Surrogate-model predictions for materials that may not exist (not first-principles results).

Compound  Space group  Case  Method  Remark  Result
tetragonal copper barium tin telluride Cu2BaSnTe4  I-42m  (101) face  ML-r2SCAN+rVV10  -  WF 4.48 eV
tetragonal TiAlN2(110) [rock salt (100)]/hexagonal InGaO3(11-20) interface, lattice match 2  -  -  ML-r2SCAN+rVV10 with HSE06 band edges  this method failed a lab check  Φ_Bn -0.20 eV
monoclinic indium hafnium tantalum oxide InHfTaO6  Pc  -  ML-hybrid DFT (HSE06)  -  estimated VBM–CBM gap 5.02 eV
rhombohedral Tl4Sn2Te4Ir  R-3m  -  ML-r2SCAN+rVV10  -  ΔE_f -0.23 eV per atom
orthorhombic calcium rhodium phosphide Ca2Rh3P3  Pmmn  -  ML-DFT (r2SCAN)  -  ΔE_f -1.11 eV per atom
Cu2PtGa  Imm2  -  ML-DFT (r2SCAN)  -  estimated VBM–CBM gap 0.00 eV
BaCaNi2Sr2  P-3m1  -  ML-DFT (r2SCAN)  -  bulk modulus K 18.5 GPa
amorphous Sn59Ge24In17 oxide  -  -  ML-DFT (r2SCAN)  a learned potential made the glass  static dielectric constant 13.6
rhombohedral cobalt aluminum oxide CoAlO3  R-3  temperature: 300  ML-DFT (r2SCAN)  -  average LTC at 300 K excluding isotope scattering, from r2SCAN Boltzmann transport calculations 43 W/(m·K)
orthorhombic magnesium copper sulfide Mg4CuS5  Cmc21  -  ML-r2SCANh  -  optical permittivity ε_opt 4.72
Lu3PaBi4Br2O12  P4/mmm  -  ML-DFT (r2SCAN)  -  optical permittivity ε_opt 5.27
rhombohedral As3Te  R-3m  -  ML-r2SCAN+rVV10  -  bulk modulus K 50.4 GPa
RuSc on amorphous HfO2  -  -  ML-DFT (r2SCAN)  a learned potential made the glass; this method failed a lab check  eWF 3.53 eV
rhombohedral Cr2Na15Ge3S15  R-3c  -  ML-hybrid DFT (HSE06)  -  estimated VBM–CBM gap 1.18 eV
cubic francium lithium actinium bromide Fr2LiAcBr6  Fm-3m  -  ML-hybrid DFT (HSE06)  -  estimated VBM–CBM gap 5.49 eV
TaC(100)/GaTe monolayer contact  -  -  ML-r2SCAN+rVV10 with HSE06 band edges  this method failed a lab check  Φ_Bn 0.29 eV